Surrogate-model predictions

[surrogate r²SCAN+rVV10] Sn(100) on α-cristobalite-type SiO2(101) (remark: this method failed a lab check: a work of adhesion's change between two substrates): work of separation = 0.26 J/m²
[surrogate r²SCAN+rVV10] Pnma PdSi(111) on F-43m CdSe(110) (remark: this method failed a lab check: work of separation): work of separation = 1.03 J/m²
[surrogate r²SCAN+rVV10] LaTe(100) on a ZrB12(100) substrate: work of separation = 2 J/m²
[surrogate r²SCAN+rVV10] HoTe(100) on a MgCu2(100) substrate: work of separation = 1.5 J/m²
[surrogate r²SCAN+rVV10] LiGa(100) on a Sr(10-10) substrate: work of separation = 1.18 J/m²
[surrogate r²SCAN+rVV10] Ag(110) on a KH(100) substrate (remark: this method failed a lab check: work of separation): work of separation = 0.69 J/m²
[surrogate r²SCAN+rVV10] TiO2(112) [I4_1/amd] on a Bi2TeO6(010) substrate: work of separation = 1.39 J/m²
[surrogate r²SCAN+rVV10] AgMg(110) on CdF2(110) (remark: this method failed a lab check: a work of adhesion's change between two substrates): work of separation = 1.98 J/m²